Rough figures, taken from calculations and perturbed at random

monoclinic ZrO2, nearest-neighbour configuration of Hf occupying one Zr site and the Ta_Zr substitutional defect by approximate HSE06 => ε(+1/0) measured down from the conduction band edge 1.2 eV
α-Al2O3 (R-3c), F on O's site next to La on Al's site by approximate HSE06 (remark: some electrons of F_O–La_Al(-2) may be the host's own) => E_C − ε(-1/-2) 0.34 eV
4H-SiC (P63mc), O substituting for C next to a S atom occupying a C site by approximate HSE06 => E_C − ε(+2/+1) 0.65 eV
α-quartz SiO2, single Si vacancy adjacent to a single Li interstitial by approximate HSE06 (remark: the atom fills the vacancy; v_Si–Li_i(-3) may not be converged) => ε(-2/-3) measured down from the conduction band edge 2.41 eV
HfZrO4 (Pc), Mg on Hf's site, an ordered alloy by approximate HSE06 => distance of the -1/-2 level below the conduction band 4.27 eV
wurtzite AlN, complex of an extra, interstitial N atom and an extra, interstitial N atom by approximate HSE06 (remark: the host may rearrange around N_i–N_i(-4); N_i–N_i(-4) may not be converged; N_i–N_i(-6) is lower with its parts further apart; the host may rearrange around N_i–N_i(-6); N_i–N_i(-6) may not be converged; at or just beyond a band edge in HSE06) => -4/-6 thermodynamic level below the CBM 0.42 eV
wurtzite ZnO (P63mc), S_O substitution beside lithium on the zinc site by approximate HSE06 (remark: Li_Zn–S_O(+5) can rearrange into a lower defect; Li_Zn–S_O(+5) may not be converged; Li_Zn–S_O(+3) has rearranged away from the named sites; Li_Zn–S_O(+3) may not be converged) => transition level below conduction band (+5/+3) 2.7 eV